Compound & Space group & Case & Functional & Remark & (+/0) level relative to the valence band maximum [eV] \\
\hline
CaLi₂S₂ & P3̄m1, trigonal & Li interstitial & ML-DD-RSH-CAM & further charges may be stable & 4.8 \\